Estimates, from a fitted model

For each compound: ML-estimated static permittivity; ML-estimated highest optical phonon frequency [cm⁻¹]; ML-estimated hardness [gigapascals]
BaBF5: 7.2 1100 2.03
InTbV2O8: 11.3 920 6.4
K1.99Mg0.01O2: 6.8 770 1.22
DyNbO6Ti: 27.0 870 7.1
SmTaSiO6: 24.3 1100 8.6
Ba4La2Ta4O17: 38.3 840 7.3
CaCo0.9016Ni0.0184Al0.16Ge1.92O6: 9.6 880 6.4
Hg3AsAgO6: 10.5 810 2.30
As7Tc3: 28.7 330 9.2
Fe2Mo3H2Se2S17: 7.8 1000 2.11
K2CaV4O12 (P4/nbm): 8.3 1000 3.83
AgH: 16.7 1100 1.14
ZrSi3NiO9: 7.6 1100 10.9
Li1.8Rb0.2O (Fm-3m): 9.1 600 3.66
Ho2MgMnO6 (P2_1/c): 16.9 680 11.2
RbBr0.9Cl0.1: 4.82 110 0.088
Na2ZnTiS4 (Fm-3m): 17.8 430 2.00
Ca4TmAl8B7O28: 6.5 1300 8.3
K3Al3Ge2N2O7: 7.7 940 7.1
CuMg(SeO4)2: 7.1 980 4.99
Ba2TaN3: 18.7 840 5.6
Tb2NiH4Se2S12 (P2_1/c): 9.2 1500 2.23
CuGe2O7Sr2: 8.8 890 6.5
Ba0.21Pb0.79S: 70 210 1.09
Hg3WO6: 17.1 870 3.08
Yb2P5O13: 6.6 1300 6.9
Na2Cd2N4O13: 6.7 1400 0.64
TiAlSbO6: 20.0 860 12.7
Ti3Ga4O12: 21.3 840 9.6
CeMo2O6: 21.4 770 7.8
Ba2HoNbO6: 39.4 800 7.6
CeTeO3: 16.9 690 4.98